a solid solution of indium in ruthenium at a temperature of 700 K was studied in ML-r²SCAN, where its free energy of segregation to grain boundaries equals -0.73 eV.

Re in Cu at 850 K was studied in ML-r²SCAN, where its free energy of segregation to grain boundaries equals -0.26 eV.

Within ML-r²SCAN, Ga solute in hcp Co at 650 K is found to have a free energy of segregation to grain boundaries of -0.17 eV.

Within ML-r²SCAN, Sb solute in hcp Co at 750 K is found to have a free energy of segregation to grain boundaries of -0.59 eV.